Learned estimates of DFT results for possibly hypothetical materials.

crystal & space group & case & method & remark & result \\
\hline
ZrRh3/β-Ga2O3 (-201) Schottky contact & - & - & ML-r²SCAN with HSE06 band edges & this method failed a lab check & electron barrier height 0.07 eV \\
CaZn2P2 (0001) covered by CaAg (001) & - & - & ML-r²SCAN+rVV10 with HSE06 band edges & this method failed a lab check & electron barrier height 0.78 eV \\
Na6ZrPtO7 & Cm & - & ML-HSE06 & - & ΔEf -1.79 eV/atom \\
B-doped Ta at 450 K & - & - & ML-r2SCAN & - & ΔG_seg (bulk → GB) -2.65 eV \\
glassy Ta0.09B0.16N0.75 & - & - & ML-r2SCAN & a learned potential made the glass & ρ 4.77 g/cm3 \\
FeRuB2 & Pmc21 & (021) surface & ML-r2SCAN & - & specific surface energy 2.27 J/m2 \\
WB on Ga2AsP(001) & - & - & ML-r2SCAN & - & interfacial energy γ 1.94 J/m2 \\
BaEu2(PO4)2 & R-3m & P diffusion via vacancies, ion charge: 2, path: the easiest & ML-r²SCAN on a learned potential's paths & - & migration energy barrier 2.51 eV \\